ML-r2SCAN predicts that amorphous (Si0.85Ti0.15)O2 (remark: a learned potential made the glass) has a ΔE_form of -2.94 eV atom⁻¹.

ML-r2SCAN+D3 gives amorphous germanium-silicon-antimony-sulfur (35 at.% Ge, 6 at.% Si, 9 at.% Sb and 50 at.% S) (remark: a learned potential made the glass) a ΔE_form of -0.22 eV atom⁻¹.